A fitted model's guesses for materials that may not exist:

When the (0001) surface plane of Hf7MnRu2W14 (R-3m, no. 166) is calculated with ML-DFT (r2SCAN), the surface formation energy is 3.24 J m-2.
We ran an ML model of a dielectric-dependent hybrid with spin–orbit coupling on the PbZrxSn1−xO3 (x = 0.25)/YScO3 heterojunction (substrate: SrSnO3(001)) (remark: this method failed a lab check) and found that its conduction band discontinuity ΔEc (positive if higher in YScO3) is 2.51 eV.
We ran ML-hybrid DFT (HSE06) on Li2CdSiO4 (I-4, no. 82) and found that its predicted band gap is 4.65 eV.
We ran ML-DFT (r2SCAN) on Cu2Pd7Sb (C2/m, no. 12) and found that its formation enthalpy is -0.20 eV/atom.
When a C_As center in ordered AlSb0.75As0.25 (P-43m, no. 215) (in the growth that favours it most) is calculated with ML-r2SCAN+rVV10 with HSE06 band edges (remark: further charges may be stable), the energy of defect formation with the Fermi level at the gap centre is 1.34 eV.
When Rb4Mg3H10 (P4/m, no. 83) is calculated with ML-DFT (r2SCAN), the static dielectric constant ε0 is 8.6.
When a cubic SrF2(110)/tetragonal LaOF(001) stack is calculated with ML-r2SCAN+rVV10 with HSE06 band edges, the valence band discontinuity ΔEv (positive if higher in SrF2) is -3.34 eV.
When a Rh(111) coating on Zr-terminated CaZrO3(010) is calculated with ML-r2SCAN+rVV10 with HSE06 band edges, the electron barrier height is 2.71 eV.